Within ML-r²SCAN+rVV10, orthorhombic NH4Br3 (Pnma, no. 62) is found to have an electron density of states mass of 1.96 m_e.
Within ML-r²SCAN+rVV10, monoclinic Cs6FCl5 (C2/m, no. 12) is found to have an electron density of states mass of 0.42 m_e.
Within ML-r²SCAN+rVV10, triclinic Ca11H9ClN2O4 (P-1, no. 2) is found to have an electron density of states mass of 2.8 m_e.
Within ML-r²SCAN+U, triclinic cobalt chromium tantalum oxide Co3Cr3Ta2O16 (P1, no. 1) is found to have an electron density of states mass of 8.3 m_e.
Within ML-DFT (r2SCAN), Cs3CaBeHg2F11 (P-3m1) is found to have an electron density of states mass of 0.67 m_e.
trigonal calcium pyroniobate (P-31m, no. 162) was studied in ML-DFT (r2SCAN), where its electron density of states mass equals 6.7 m_e.
orthorhombic potassium barium gadolinium oxide KBaGdO3 (Cmcm, no. 63) was studied in ML-DFT (r2SCAN), where its electron density of states mass equals 0.62 m_e.
Within ML-r²SCAN+U, orthorhombic CaHgMnO(AsO4)2 (Pnma, no. 62) is found to have an electron density of states mass of 2.06 m_e.
Within ML-r²SCAN+rVV10, triclinic Cs3Lu2NpS3O3 (P1, no. 1) is found to have an electron density of states mass of 0.93 m_e.
monoclinic Ti6H9PO6 (Cc, no. 9) was studied in ML-r²SCAN+rVV10, where its electron density of states mass equals 4.5 m_e.
rhombohedral chromium gallium fluoride CrGaF6 (R-3, no. 148) was studied in ML-r²SCAN+U, where its electron density of states mass equals 4.1 m_e.
triclinic GdMnPSeS4 (P1, no. 1) was studied in ML-DFT (r2SCAN), where its electron density of states mass equals 6.2 m_e.
Within ML-r²SCAN+U, rhombohedral chromium hafnium tin oxide Cr2HfSnO6 (R3, no. 146) is found to have an electron density of states mass of 4.7 m_e.
triclinic C14H16N2O5S (P-1, no. 2) was studied in ML-r²SCAN+rVV10, where its electron density of states mass equals 7.6 m_e.
orthorhombic Cr3Te2O7 (Cmc21, no. 36) was studied in ML-DFT (r2SCAN), where its electron density of states mass equals 3.9 m_e.
Within ML-r²SCAN+U, AlWO3 (P21/m) is found to have an electron density of states mass of 0.92 m_e.